the PbZr$_{0.75}$Ti$_{0.25}$O$_3$/strontium zirconate heterojunction, pseudomorphic on PbSnO$_3$(001) was studied in an ML model of a dielectric-dependent hybrid + SOC (remark: this method failed a lab check), where its CBM of SrZrO$_3$ relative to PbZr$_{0.75}$Ti$_{0.25}$O$_3$ equals 1.37 eV.
Within an ML model of a dielectric-dependent hybrid + SOC, NaTaO3/Sr0.5Pb0.5TiO3 on SrTiO3(001) (remark: this method failed a lab check) is found to have a CBM of Sr$_{0.5}$Pb$_{0.5}$TiO$_3$ relative to NaTaO$_3$ of -0.46 eV.